The numbers that follow are not calculations or measurements: all are machine-learned estimates of what the specified method would give. Some random noise has been added.

Estimated interfacial work of separation for an overlayer of Cr(110) on YSi(111) with 9.6e14 O atoms per square centimetre at the buried interface (remark: not checked against measurements) (ML-r2SCAN): 2.1 J/m2.
Here the relaxed work of separation for a layer of In(101) on a substrate of ZrSi2(001) with an amount of C equivalent to 0.64 ML sandwiched between them (remark: not checked against measurements) is given by ML-r2SCAN as about 1.0 J/m2.
Based on ML-r²SCAN+rVV10, the interfacial work of separation (both surfaces relaxed, impurity retained by the one that binds it more strongly) for an interface holding 11.4 atoms of Ti per square nanometre between Ag(111) and ε-TaN-type TaN(10-11) (remark: this method has passed no lab check, and failed one on pairs that react) is estimated at about 3.1 J/m2.
This section concerns In(101) bonded to TiO2-ended SrTiO3(001) with 6.6e14 atoms/cm² of Zr in between (remark: this method failed a lab check: a work of adhesion's change between two substrates), whose interfacial work of separation (both surfaces relaxed, impurity retained by the one that binds it more strongly) in ML-r²SCAN+rVV10 is about 2.73 J/m2.
Property: relaxed work of adhesion; system: the Zn(0001)/YF3(010) interface with Mg at a coverage of 0.40 ML (remark: not checked against measurements); ML-r2SCAN value: about 0.7 J/m2.
[ML-r2SCAN] The relaxed film-substrate work of separation for the Pt(111)/PtCoO2(01-12) interface with Cl at 0.27 monolayer coverage (remark: not checked against measurements) is 0.5 J/m2.
In the ML-r2SCAN description of Ir(001) in contact with ZrSiO4(100) across an interface containing 1.7 atoms of F per square nanometre (remark: not checked against measurements), the work of separation (relaxed, with the impurity staying on whichever surface gives the lower energy) is 0.9 J/m2.
System: Ir(001) on TiO2-ended BaTiO3(001) with 1.6 atoms of C per square nanometre trapped beneath the film (remark: not checked against measurements); functional: ML-r2SCAN; work of separation: 1.0 J/m2.
Entry for the Ir(001)/LaAlO3(11-20) interface with 3.3 atoms/nm² of H (remark: not checked against measurements): ML-r2SCAN relaxed separation work = 0.7 J/m2.
We consider the interface between Os(0001) and MoN(10-10) containing Mg at a coverage of 0.20 ML (remark: this method has passed no lab check, and failed one on pairs that react), for which the ML-r²SCAN+rVV10 relaxed adhesion energy (work per area to split the interface, minimized over which surface keeps the impurity) is 1.2 J/m2.
Within ML-r²SCAN+rVV10, the relaxed film-substrate work of separation for tungsten carbide-type TaN(10-10) coated with Ru(0001), with B at 0.73 monolayer coverage at the boundary (remark: this method has passed no lab check, and failed one on pairs that react) comes to 4.00 J/m2.
